Estimated by a model fitted to DFT

anti-rutile-type Ti2N(110) with a Pb(001) overlayer by ML-r2SCAN+rVV10 (remark: this method has passed no lab check, and failed one on pairs that react) → work of interfacial separation per unit area 2.15 J/m2
hexagonal WN(0001) grown on trigonal GaPO4(10-10) by ML-r2SCAN+rVV10 (remark: this method failed a lab check: work of separation) → interface separation energy 1.86 J/m2
cubic Ir(111) grown on cubic Pd16S7(110) by ML-r2SCAN+rVV10 → interface separation energy 3.25 J/m2
cubic CoSi2(110) grown on cubic PrCd(111) by ML-r2SCAN+rVV10 → interface separation energy 2.71 J/m2
cubic Cu(100) grown on hexagonal Os(0001) by ML-r2SCAN+rVV10 → interface separation energy 4.16 J/m2
cubic ZrN(100) grown on cubic Na3OCl(110) by ML-r2SCAN+rVV10 (remark: this method failed a lab check: work of separation) → interface separation energy 0.84 J/m2
rhombohedral TlSbTe2(10-14) grown on tetragonal SnF4(001) by ML-r2SCAN+rVV10 → interface separation energy 0.26 J/m2
trigonal CaZn2P2(10-11) grown on orthorhombic ZnSiN2(100) by ML-r2SCAN+rVV10 → interface separation energy 1.21 J/m2